Estimated by a model fitted to DFT

## Cd(0001) on Pt-ended PtCoO2(0001) (delafossite structure)
surrogate r²SCAN+rVV10 results
remark: this method has passed no lab check, and failed one on pairs that react
ideal work of separation: 3.4 J/m²

## D03 LaMg₃(100)/layered perovskite Ca₃Ti₂O₇(100) interface
surrogate r²SCAN+rVV10 results
remark: this method failed a lab check: work of separation
ideal work of separation: 1.5 J/m²

## tetragonal Co₂B(101)/orthorhombic Ca₃SiO(100) interface
surrogate r²SCAN+rVV10 results
remark: this method failed a lab check: work of separation
ideal work of separation: 1.9 J/m²

## face-centered cubic Pt(111)/cubic Sc₄C₃(110) interface
surrogate r²SCAN+rVV10 results
remark: this method failed a lab check: work of separation
ideal work of separation: 3.5 J/m²